Surrogate-model predictions

When AgMg(110) on SiO2(101) (α-cristobalite structure) is calculated with estimated r2SCAN+rVV10 (remark: this method failed a lab check: a work of adhesion's change between two substrates), the work of separation is 0.3 J/m².